Machine-learning estimates, not calculations

According to ML-estimated r2SCAN+rVV10, R-3m Sb (0001) on a Fm-3m GdSb (100) substrate has a work of separation of 0.7 J/m².

According to ML-estimated r2SCAN+rVV10, I4/mmm TiH2 (101) on a P4/nmm SnO (001) substrate (remark: this method failed a lab check: work of separation) has a work of separation of 0.6 J/m².

At the ML-estimated r2SCAN+rVV10 level, P6_3/mmc Zr2InN (0001) on an Ibam SiS2 (010) substrate (remark: this method failed a lab check: work of separation) shows a work of separation of 2.3 J/m².

According to ML-estimated r2SCAN+rVV10, I4/m Hf5Te4 (110) on a Fm-3m Ir2P (100) substrate has a work of separation of 2.9 J/m².